Estimates, from a fitted model

For each compound: ML-estimated highest phonon frequency [cm^-1]; ML-estimated modulus of rigidity [gigapascals]; ML-estimated room-temperature thermal conductivity [W m⁻¹ K⁻¹]; ML-estimated volume per atom [Å³]
I4K2Zn is 187 5.1 0.59 41.5
Cs2TbAgBr6 is 192 9.2 0.35 35.3
BaCs4I6 (P4nc) is 93.5 6.5 0.51 48.9
Ba8Ti7O22 is 563 65 3.3 13.22
Rb3SiB3Se6S2 is 968 8.9 0.9 26.9
Ba3Ta0.4Nb1.6ZnO9 is 805 69 2.1 13.66
Cd2SnS4 is 347 19.0 1.4 23.5
Bi3Ag3MnRb7Cl21 is 283 9.7 0.42 29.7
Zn3Yb is 204 36.1 28 18.81
CoN2O5S is 1852 17.8 2.6 12.86
CuSc2O4 is 674 66 7.1 11.09
Hf2EuRbO6 is 748 83 3.9 13.97
lanthanum digermanide (LaGe2) is 225 25.8 14 23.4
ReNaS4 is 486 10.5 2.2 22.8
NaGa0.5In0.5Te2 is 228 10.9 0.72 30.1
Na2Cd3Se4O12 (P-1) is 810 20.8 1.4 14.84
rubidium orthosilicate (Rb4SiO4) is 874 13.2 0.8 20.0
InLuO3 is 630 68 12 13.58
WPdC2 is 885 112 28 10.75
Rb3HO4 is 2146 9.5 1.0 18.64
Li8N2O is 709 43.2 4.2 9.78
Na3Pr0.94Nd0.06In2S6 is 313 24.3 1.0 22.7
Cu2HC4N7 is 2997 8.8 2.9 12.33
VCuSi2O7 is 1139 55 3.4 11.49